formula  symmetry  system  theory  result
interface of In0.125Ga0.875As0.8125P0.1875 with GaAs0.375P0.625, pseudomorphic on GaAs0.375P0.625(001)  -  -  ML-HSE06 + SOC  predicted Eg(GaAs0.375P0.625) 2.0 eV
O6ScSm3  #148  -  ML-r2SCAN  SOC-corrected formation energy -3.8 eV per atom
Cu3Mg2Si2  #12  -  ML-r2SCAN  absorptive part of the interband relative permittivity at 3 eV 16
FeNi14Co  Amm2  -  ML-r2SCAN  maximum plasma energy ħω_p 5.8 eV
dirubidium selenide  #225  -  ML-r2SCAN+rVV10 and r2SCAN  largest ωLO among the polar modes 138 cm⁻¹
Au2RaS4Sn  #50  -  ML-rev-vdW-DF2  magnetic moment per atom 0.00 Bohr magnetons per atom
BaIn6La2  #191  -  ML-r2SCAN  volume-normalized absorption cross section of a small nanosphere in water (400–700 nm) 17 μm²/μm³
CaCo2F6  #229  -  ML-r2SCAN+U and HSE06  electronic polarizability 8 Å³ per formula unit
NiO6SnTe  #163  -  ML-r2SCAN+U  E(VB) − E(VB−1) in the spin channel of the valence-band maximum 0.01 eV
Au2Cu5Mg2Se9  #62  -  ML-r2SCAN  absorptive part of the interband relative permittivity at 5 eV 6.4
O8Pb2PoU  #14  -  ML-r2SCAN shifted to the HSE06 gap  direct absorption edge (α = 10 μm⁻¹) 3.6 eV
As8Cl20S2Si2  #2  -  ML-r2SCAN + SOC  spin-splitting parameter α of the valence band 0.000 eV Å
YAlSb3Te6HSe2  P1  -  ML-r2SCAN + SOC  r2SCAN+SOC band gap 0.9 eV
Ca2Ni2Cu  Immm  -  ML-r2SCAN  633 nm reflectance 53 %
AlBaPSiSr  #36  (010) facet  ML-r2SCAN+rVV10  isotropic surface stress f (tensile positive) 0.4 N/m
AuPtZn  #38  -  ML-r2SCAN  volume-normalized absorption cross section of a small nanosphere in water (700–1350 nm) 4.8 μm²/μm³
Cs3H9O18P4Ta2  #107  -  ML-r2SCAN  ΔE(VB1–VB2) 0.01 eV
Ni2O9V4  #165  -  ML-r2SCAN+rVV10  elastic modulus 234 GPa
Hf3O32V8Zr3  #71  -  ML-r2SCAN+U  mean-field critical temperature 11 K
Ru2TiSn  Fm-3m  -  ML-r2SCAN  minimum lattice thermal conductivity 1.2 W/m·K
CaO15RhSr2W3  #33  -  ML-r2SCAN + SOC  spin splitting of the valence band 0.1 meV
orthorhombic Ag3Sn (100) with a cubic HfN (100) overlayer  -  -  ML-r2SCAN+rVV10  shortest interatomic distance across the interface 2.8 Å
Hf3In4Mo6Ti4  #11  -  ML-r2SCAN  mass per unit volume 9 g cm⁻³
Na2SnZn  #63  -  ML-r2SCAN  mass per unit volume 3.7 g cm⁻³